These calculated values have been blurred a little, so none is exact.

Turning to I-4 ZnIn2Se4(100) on I4/mmm K2MgH4(001), the approximate r2SCAN+rVV10 with HSE06 band edges valence band offset (film relative to the substrate) amounts to about -2.09 eV.
Approximate r2SCAN+rVV10 with HSE06 band edges predicts the valence band offset (film relative to the substrate) for Bi2Sn2O7(110) (Fd-3m) on top of ZnTe(110) (F-43m) to be about -2.13 eV.
At the approximate r2SCAN+rVV10 with HSE06 band edges level, the valence band offset (film relative to the substrate) for Ba2CaWO6(110) (I4/m) on top of PbTiO3(100) (Pm-3m) is -1.49 eV.
Applied to SrS(100) (Fm-3m) on top of Tl2O(0001) (R-3m), approximate r2SCAN+rVV10 with HSE06 band edges gives the valence band offset (film relative to the substrate) as about -0.3 eV.
Approximate r2SCAN+rVV10 with HSE06 band edges | Mg2SiO4(010) (Pnma) on top of HgCdTe2(100) (P-4m2) [zincblende (110)] | valence band offset (film relative to the substrate) | -3.03 eV
Estimated valence band offset (film relative to the substrate) for R3m GeTe(11-20) on F-43m ScNiBi(110) (approximate r2SCAN+rVV10 with HSE06 band edges): -0.34 eV.
System: Li3As(0001) (P63/mmc) on top of Sb2Te2Se(0001) (R-3m); functional: approximate r2SCAN+rVV10 with HSE06 band edges; valence band offset (film relative to the substrate): about 0.67 eV.
For Bi2MoO6(100) (Pca21) on top of AlGaAs2(112) (P-4m2) [zincblende (110)], approximate r2SCAN+rVV10 with HSE06 band edges gives the valence band offset (film relative to the substrate) as -2.8 eV.
